Surrogate-model predictions

compound  symmetry  case  method  remark  result
h-boron nitride  P63/mmc  zinc atom occupying a boron lattice site adjacent to nickel in an interstitial position  surrogate HSE06  shallow levels aren't counted  transition level above valence band (+1/0) 1.79 eV
diamond-cubic germanium  -  substitutional boron adjacent to substitutional oxygen  ML-predicted HSE06  shallow levels aren't counted  transition level above valence band (0/-1) 0.59 eV
sapphire (aluminium oxide)  -  cobalt in an interstitial position adjacent to an oxygen interstitial  surrogate HSE06  shallow levels aren't counted  transition level above valence band (+3/+2) 0.87 eV
o-hafnium dioxide  Pca21  bromine atom occupying an oxygen lattice site adjacent to an indium atom occupying a hafnium lattice site  ML-HSE06  shallow levels aren't counted  transition level above valence band (0/-2) 5.32 eV
2H-aluminium nitride  -  hydrogen in an interstitial position adjacent to a nitrogen interstitial  ML-predicted HSE06  shallow levels aren't counted  transition level above valence band (+2/+1) 0.83 eV
4H-carborundum  P63mc  platinum atom occupying a silicon lattice site adjacent to a missing silicon atom  estimated HSE06  shallow levels aren't counted  transition level above valence band (0/-1) 1.33 eV
bixbyite In2O3  Ia-3  Hf on In's site next to I on O's site  ML-HSE06  shallow levels aren't counted  transition level above valence band (+4/+2) 0.28 eV
wurtzite gallium(III) nitride  P63mc  lithium atom occupying a gallium lattice site adjacent to nickel in an interstitial position  surrogate HSE06  shallow levels aren't counted  transition level above valence band (+1/0) 0.48 eV
zinc telluride  F-43m  phosphorus atom occupying a tellurium lattice site adjacent to manganese in an interstitial position  estimated HSE06  shallow levels aren't counted  transition level above valence band (0/-1) 2 eV
monoclinic ZrO2  P21/c  As on O's site next to Mg on Zr's site  ML-predicted HSE06  shallow levels aren't counted  transition level above valence band (+3/+1) 2.42 eV
CuAu-I ordered InGaAs2  P-4m2  lanthanum atom occupying an indium lattice site adjacent to a missing indium atom, compositionally ordered alloy  ML-estimated HSE06  shallow levels aren't counted  transition level above valence band (-1/-2) 0.51 eV
HfSiO4  I41/amd  Ge on Hf's site next to interstitial N  surrogate HSE06  shallow levels aren't counted  transition level above valence band (+1/0) 2.87 eV
bromellite (beryllia)  -  lanthanum atom occupying a beryllium lattice site adjacent to hydrogen in an interstitial position  ML-estimated HSE06  shallow levels aren't counted  transition level above valence band (+2/0) 4.6 eV
α-quartz silicon dioxide  P3221  aluminum atom occupying a silicon lattice site adjacent to a missing silicon atom  ML-estimated HSE06  shallow levels aren't counted  transition level above valence band (-4/-5) 6.27 eV
β-gallia  -  phosphorus atom occupying a gallium lattice site adjacent to hydrogen in an interstitial position  surrogate HSE06  shallow levels aren't counted  transition level above valence band (+3/+1) 3.04 eV
sinoite (disilicon dinitride oxide)  -  tungsten atom occupying a silicon lattice site adjacent to hydrogen in an interstitial position  estimated HSE06  shallow levels aren't counted  transition level above valence band (0/-1) 4.12 eV